Estimated by a model fitted to DFT

[ML-predicted r2SCAN+rVV10] rhombohedral bismuth(0001)/tetragonal barium trisulfide (101) (remark: this method failed a lab check: work of separation): work of separation = 0.33 J m-2
[ML-predicted r2SCAN+rVV10] cubic ThRh3(110)/cubic LaPb3(110): work of separation = 3.18 J m-2
[ML-predicted r2SCAN+rVV10] hexagonal zirconium(10-10)/orthorhombic barium cerate (010) (remark: this method failed a lab check: work of separation): work of separation = 2.16 J m-2
[ML-predicted r2SCAN+rVV10] cubic gallium arsenide (110)/tetragonal zinc tin arsenide (110): work of separation = 1.64 J m-2